Surrogate-model predictions

rutile tin(IV) oxide, W–vacancy pair moving on the Sn sublattice, -3 charge state; estimated DFT-r2SCAN; migration barrier 3.68 eV
w-aluminium nitride, (Ni_{i} + Li_{Al}) complex; estimated DFT-HSE06; binding energy Eb (> 0 is attractive) for Li_{Al}′ + Ni_{i}^• ⇌ (Li_{Al}–Ni_{i})^× 2.85 eV
hexagonal lanthanum(III) oxide, C_{i} diffusion, +2 charge state; estimated DFT-r2SCAN; migration barrier 1.34 eV
diamond cubic elemental silicon in No. 227, (Mo_{Si} + C_{Si}) complex; ML-estimated DFT-HSE06 (remark: shallow levels aren't counted); donor level (+/0) above Ev 0.54 eV
zinc-blende CdTe in F-43m, As on Te's site next to interstitial Cu; surrogate DFT-HSE06; binding energy Eb (> 0 is attractive) for neutral defects 1.96 eV
Al2O3 in C2/m, As migration by the interstitial mechanism, θ-phase, charge 0; ML-DFT-r2SCAN; migration barrier 0.21 eV
zinc-blende indium monophosphide in No. 216, (Se_{P} + Ga_{P}) complex; surrogate DFT-HSE06; binding energy Eb (> 0 is attractive) for Ga_{P}^× + Se_{P}^• ⇌ (Ga_{P}–Se_{P})^• 0.17 eV
rock-salt tantalum(IV) carbide, Mo–vacancy pair moving on the Ta sublattice; estimated DFT-r2SCAN; migration barrier 4.99 eV